formula	functional	remark	hole barrier from the first layer into the second [eV]
SrGe0.75Hf0.25O3–CaZrO3 heterointerface grown on KSbO3(001)	an ML model of a dielectric-dependent hybrid with spin–orbit coupling	this method failed a lab check	0.4
β-Ga1.5Al0.5O3–β-Al0.25In0.25Ga1.5O3 heterointerface grown on β-AlIn0.5Ga0.5O3(001)	an ML model of a dielectric-dependent hybrid with spin–orbit coupling	this method failed a lab check	0.0
Ca0.5Pb0.5Zr0.5Hf0.5O3–KTaO3 heterointerface grown on KTaO3(001)	an ML model of a dielectric-dependent hybrid with spin–orbit coupling	this method failed a lab check	1.1
BaTi0.25Hf0.75O3–PbHfO3 heterointerface grown on PrScO3(001)	an ML model of a dielectric-dependent hybrid with spin–orbit coupling	this method failed a lab check	-1.0
CaHf0.75Zr0.25O3–YScO3 heterointerface grown on AgTa0.75Nb0.25O3(001)	an ML model of a dielectric-dependent hybrid with spin–orbit coupling	this method failed a lab check	-0.5
β-Al0.5In0.25Ga1.25O3–β-Al1.25In0.5Ga0.25O3 heterointerface grown on β-Ga2O3(001)	an ML model of a dielectric-dependent hybrid with spin–orbit coupling	this method failed a lab check	0.2
β-In0.5Al1.5O3–β-AlGa0.75In0.25O3 heterointerface grown on β-Al1.25In0.25Ga0.5O3(001)	an ML model of a dielectric-dependent hybrid with spin–orbit coupling	this method failed a lab check	-0.1
NaSb0.25Ta0.75O3–BiGaO3 heterointerface grown on KTa0.75Sb0.25O3(001)	an ML model of a dielectric-dependent hybrid with spin–orbit coupling	this method failed a lab check	-1.1
β-Ga1.25Al0.75O3–β-Al0.5In0.25Ga1.25O3 heterointerface grown on β-Ga2O3(−201)	an ML model of a dielectric-dependent hybrid with spin–orbit coupling	this method failed a lab check	-0.3
KSb0.5Ta0.5O3–Pb0.5Ca0.5ZrO3 heterointerface grown on CaZr0.75Ti0.25O3(001)	an ML model of a dielectric-dependent hybrid with spin–orbit coupling	this method failed a lab check	-1.6
β-Ga2O3/β-Al0.25In0.5Ga1.25O3 on β-Al0.25Ga1.75O3(010)	an ML model of a dielectric-dependent hybrid with spin–orbit coupling	this method failed a lab check	-0.2
AgNbO3/PbTiO3 on SrTiO3(001)	an ML model of a dielectric-dependent hybrid with spin–orbit coupling	this method failed a lab check	-0.2